A fitted model's guesses for known or invented materials (not first-principles results).

| crystal | symmetry | case | functional | remark | result |
|---|---|---|---|---|---|
| Tc$_2$Ni$_3$Si (0001) surface | P6$_3$/mmc | - | an ML model of the study of adsorption in HSE06 (starting from r2SCAN's structures) | - | adsorption energy of S by HSE06 -2.1 eV |
| Y$_{10}$Al$_2$Co$_3$Si$_{18}$ (0001) surface | P$\bar{3}$m1 | - | ML-DFT-r2SCAN | - | work function 4.3 eV |
| SrSn(AsO4)2 | C2/m | - | ML-DFT-r2SCAN | - | static dielectric constant 10 |
| SrCaSn | Pnma | Li dopant on a Ca site ($\mathrm{Li_{Ca}}$), under the most favorable growth conditions for the defect | ML-r2SCAN with HSE06 band edges | further charges may be stable | formation energy with Fermi level in mid gap 0.2 eV |
| Cs$_{10}$MnGa$_9$O$_{20}$(OH)$_4$ | P1 | - | ML-r2SCAN+rVV10 | - | bulk modulus 38 GPa |
| TiAl(101) on Nb2O5(111) (B-type pentoxide structure) | - | - | ML-r2SCAN+rVV10 | this method failed a lab check | work of separation 2.2 J/m² |
| melt-quenched amorphous Y$_{0.46}$Si$_{0.34}$Al$_{0.2}$O$_{1.364}$N$_{0.204}$ | - | - | an ML model of a learned potential | - | density 4.0 g/cm³ |
| Sr$_3$Ga$_2$N$_4$ | C2/c | Li dopant on a Sr site ($\mathrm{Li_{Sr}}$) | ML-DFT-HSE06 | further charges may be stable | transition level above valence band (0/-1) 0.2 eV |
| junction between barium zirconate and BaZr$_{0.5}$Sn$_{0.5}$O$_3$, strained to BaZrO$_3$ (001) | - | - | an ML model of a dielectric-dependent hybrid with spin–orbit coupling | this method failed a lab check | electron barrier from the first layer into the second 1.1 eV |
| amorphous In48Sn24Si20Ge8 oxide | - | - | ML-DFT-r2SCAN | a learned potential made the glass | static dielectric constant 12 |
| K3OsNb2O6(BO3)2 | Pmm2 | - | ML-r2SCAN+U and HSE06 | - | electronic permittivity 4.5 |
| TiH (331) surface | Fm$\bar{3}$m | - | ML-DFT-r2SCAN | - | work function 3.8 eV |
| Mn3Cd2Pd3 | Pmmn | - | ML-DFT-r2SCAN | - | bulk modulus 114 GPa |
| junction between In$_{0.6875}$Al$_{0.3125}$As$_{0.8125}$P$_{0.1875}$ and gallium arsenide, strained to InP (001) | - | - | ML-HSE06 with spin–orbit coupling | this method failed a lab check | hole barrier from the first layer into the second -0.4 eV |
| TlAuSe | Cmcm | (100) surface | ML-DFT-r2SCAN | - | ionization potential 4.9 eV |
| AgInHfS$_4$ | Imma | - | ML-DFT-r2SCAN | - | shear modulus 23 GPa |
| melt-quenched amorphous (WO$_3$)$_{0.723}$(ZrO$_2$)$_{0.147}$(Nb$_2$O$_5$)$_{0.073}$(Al$_2$O$_3$)$_{0.056}$ | - | - | ML-r2SCAN+rVV10 | a learned potential made the glass | Young's modulus 44 GPa |
| trigonal CaZn$_2$As$_2$(10$\bar{1}$1) on top of monoclinic yttrium niobate (22$\bar{1}$) | - | - | ML-r2SCAN+rVV10 | this method failed a lab check | work of separation 0.8 J/m² |
| Zn$_4$B$_6$O$_{12}$S | I$\bar{4}$3m | T = 300 K | ML-DFT-r2SCAN | - | isotopically pure lattice thermal conductivity 24 W/(m K) |
| perovskite lanthanum rhodate (001) on top of cubic aluminum phosphide (110) | - | - | ML-r2SCAN+rVV10 | this method failed a lab check | work of separation 2.5 J/m² |
| amorphous Si1O1.45N0.36 on 4H-SiC | - | - | ML-r2SCAN with hybrid band edges | a learned potential made the glass; this method failed a lab check | electron barrier 2.7 eV |
| AgScSrSeS$_2$ | P2$_1$ | - | ML-DFT-HSE06 | - | estimated band gap 1.9 eV |
| Zr$_2$Cu$_2$C (10$\bar{1}$1) surface | P6$_3$/mmc | - | ML-DFT-r2SCAN | - | adsorption energy of H by r2SCAN -1.1 eV |
| amorphous SiO2/HfO2 with an oxide layer of 50% Cs and 50% Nb | - | - | ML-DFT-r2SCAN | a learned potential made the glass; this method failed a lab check; the HfO2 is largely crystalline | threshold shift -1.21 V |
| SrCa2Pt9 | R-3m | Ca and Pt on each other's sites, charge: 0 | ML-DFT-r2SCAN | - | energy to exchange two nearby atoms 2.7 eV |
| P6/mmm BaAg5(11-21) on I4/mmm Ba2HfS4(110) | - | - | ML-r2SCAN+rVV10 with HSE06 band edges | this method failed a lab check | electron barrier -0.4 eV |
| Mg$_2$SiS$_4$ | Pnma | missing Si atom ($\mathrm{v_{Si}}$) | ML-DFT-HSE06 | further charges may be stable | transition level above valence band (+1/0) 1.6 eV |
| BaGa$_2$Si$_2$O$_8$ | C2/c | Mg dopant on a Ga site ($\mathrm{Mg_{Ga}}$) | ML-r2SCAN with HSE06 band edges | further charges may be stable | transition level above valence band (0/-1) 2.1 eV |
| SrTiO$_3$ | Pnma | Ti/Sr site exchange, charge: 0 | ML-DFT-r2SCAN | - | energy to exchange two nearby atoms 4.8 eV |
| AlB2-type ScZn$_2$ | - | - | ML-DFT-r2SCAN | - | resistivity at 300 K 22 μΩ cm |
| scheelite CaWO$_4$ | - | H interstitial ($\mathrm{H_{i}}$) | ML-DFT-HSE06 | further charges may be stable | transition level above valence band (+1/0) 4.1 eV |
| CsRb2Sr9F21 | Cmc21 | - | ML-DFT-r2SCAN | - | hole mass 16 m_e |